# ML estimates (not simulated directly)

ML-r2SCAN run on Sr3Cu3P4O16 [P2_1/c] (remark: without LO-TO splitting) finished: highest optical phonon frequency at Γ = 1158 cm⁻¹
ML-r2SCAN run on amorphous P–Sr–Y–O (23.5 at.% P, 5.4 at.% Sr, 2.9 at.% Y and 68.3 at.% O) (remark: a learned potential made the glass) finished: static dielectric constant = 6.49
ML-r2SCAN with HSE06 band edges run on Ag4Rb2S3 [C2/m], Sr_Rb (remark: further charges may be stable) finished: trap level E_t − E_v (+/0) = 0.86 eV
ML-r2SCAN run on CePd2Ge2 [I4/mmm], (112) surface finished: C adsorption energy (r2SCAN) = 3.00 eV
ML-r2SCAN run on Sn8Ir(114) [I4/mmm] finished: WF = 4.20 eV
ML-RPBE run on OsLuGe(101) [Pnma] finished: RPBE adsorption energy of H = -0.93 eV
ML-r2SCAN+rVV10 run on GdLiCs2F6 [Fm-3m] finished: ΔH_f = -3.59 eV atom⁻¹
ML-r2SCAN+rVV10 run on Pnma SrCaSi(001) on R-3 MgPSe3(0001) (remark: this method failed a lab check) finished: work per unit area to separate the interface into two free surfaces = 0.89 J/m2
ML-r2SCAN with HSE06 band edges run on PdSn4 contact to AlGaSb2(001) (remark: this method failed a lab check) finished: n-type Schottky barrier = 0.49 eV
ML-r2SCAN run on magnesium indate [Ama2] finished: electron effective mass = 0.266 m0
ML-r2SCAN run on trilithium tantalate(100) [I-43m] finished: VBM depth below vacuum = 6.16 eV
ML-HSE06 run on amorphous GeAsS (atomic ratio Ge:As:S = 4:17:79) (remark: a learned potential made the glass) finished: predicted band gap excluding tail states = 2.96 eV
ML-r2SCAN with HSE06 band edges run on V3Sn contact to InGaP2(001) (remark: this method failed a lab check) finished: n-type Schottky barrier = 0.84 eV
ML-r2SCAN run on TlNbHf2(001) [P4/nmm] finished: surface energy σ = 0.54 J/m2
ML-HSE06 with spin–orbit coupling run on AlGaAs (Al content 81.25%)–In0.25Al0.5625Ga0.1875As heterointerface, pseudomorphic on InP(001) (remark: this method failed a lab check) finished: ΔE_c (In0.25Al0.5625Ga0.1875As relative to Al0.8125Ga0.1875As) = -0.04 eV
ML-r2SCAN run on amorphous Al–Ti–O–N (29.4 at.% Al, 11.5 at.% Ti, 43.1 at.% O and 16 at.% N) (remark: a learned potential made the glass) finished: predicted electronic band gap taking tail states into account = 2.33 eV
ML-r2SCAN run on lanthanum pyrosilicate [P-1] finished: ε_inf = 3.40
ML-r2SCAN run on ScCo contact to diamond(001) finished: areal energy density of the interface = 3.01 J/m2
ML-HSE06 run on InTm2Na3Se6 [C2/m], Mn_In (remark: further charges may be stable; 4f levels left out) finished: trap level E_t − E_v (+/0) = 0.26 eV
ML-r2SCAN run on Ti7Al5V14Co3 [Cmmm] finished: plasma energy = 1.93 eV
ML-r2SCAN run on ZrAgN [P4/nmm], (001) surface finished: H adsorption energy (r2SCAN) = -0.02 eV
an ML model of a learned potential run on amorphous Si–Sc–Ta–O–N (17.8 at.% Si, 14 at.% Sc, 6.1 at.% Ta, 42.2 at.% O and 19.8 at.% N) finished: mass density (ρ) = 4.15 g/cm3
ML-r2SCAN run on Be2CaF6 [P4_2/mnm] finished: ΔH_f = -3.71 eV atom⁻¹
ML-r2SCAN run on Ag6Nb2TeSe6S [P6_3mc] finished: ε_inf = 5.89